Sb(0001)/monolayer PtSe2 by ML-r2SCAN+rVV10 => ideal work of separation (unrelaxed) 0.3 J/m²